Surrogate-model predictions for materials that may not exist (not simulated directly):

We ran ML-r2SCAN with hybrid band edges on amorphous SrO on monolayer MoTe2 (remark: a learned potential made the glass; this method failed a lab check) and found that its ΔEc (barrier for electrons) is 2.3 eV.
We ran ML-r2SCAN with HSE06's shift on amorphous Sb14Ge14Te72 (remark: a learned potential made the glass; this method failed a lab check) and found that its estimated Tauc optical gap is 0.5 eV.
We ran ML-r2SCAN+rVV10 with HSE06 band edges on Bi₂Te₃ (0001) (R-3m) with a HfTe₃ (001) (P2₁/m) overlayer (remark: this method failed a lab check) and found that its n-type Schottky barrier is -0.2 eV.
When the (11-21) HfAl₃ surface (P6₃/mmc, #194) is calculated with ML-PBEsol, the electron work function is 4.3 eV.
When non-crystalline Si-Ti-Al-O (cation ratio Si:Ti:Al = 41:39:20) is calculated with ML-r2SCAN (remark: a learned potential made the glass), the estimated gap with tail states is 3.1 eV.
We ran ML-GW (G0W0 from r2SCAN) on DyErF₆ (Pnma, #62) (remark: 4f levels left out) and found that its estimated energy band gap is 11.3 eV.
We ran ML-r2SCAN on MgZn₂Pd (P4/mmm, #123) and found that its ωp is 7.7 eV.
When CsB₄C₂N₃ (C2/c, #15) is calculated with ML-HSE06, the estimated energy band gap is 2.3 eV.
When ZnGaAlSe4 (I-4) is calculated with ML-r2SCAN+rVV10, the effective hole mass is 0.9 mₑ.
We ran ML-r2SCAN on Zr5ScInGa3Ag3 (P63/mcm) and found that its B0 is 108 GPa.
We ran ML-r2SCAN on Ca as a dilute alloying solute in Ge (I4₁/amd, #141) and found that its enthalpy of dissolution of the solute from its elemental form is -0.1 eV.
We ran ML-r2SCAN+rVV10 on TaNi₃ (001) (Pmmn) on a CdF₂ (111) (Fm-3m) substrate (remark: this method failed a lab check) and found that its W_sep is 1.3 J/m2.
We ran ML-r2SCAN+rVV10 on the (001) Ca₂BeSb₂ surface (Pmmn, #59) and found that its γ_surf is 0.6 J/m2.
We ran ML-r2SCAN on the (101) Mn₂RhPt surface (I4/mmm, #139) and found that its electron work function is 4.2 eV.
We ran ML-r2SCAN+U, with HSE06's ε∞ on NpWO₆ (P4, #75) and found that its total (electronic + ionic) dielectric constant is 41.
When the Ta (110)/RuB₂ (210) (ruthenium diboride type) interface is calculated with ML-r2SCAN+rVV10 (remark: this method failed a lab check), the W_sep is 4.8 J/m2.